Machine-learning estimates, not calculations

{"formula": "MgB2(10-11) on a Ti(10-10) substrate", "xc": "ML-estimated r2SCAN+rVV10", "work of separation [J/m²]": 3.94}
{"formula": "GeO2(101) (rutile structure) covered by Ru(0001)", "xc": "ML-estimated r2SCAN+rVV10", "remark": "this method failed a lab check: a work of adhesion's change between two substrates", "work of separation [J/m²]": 2.09}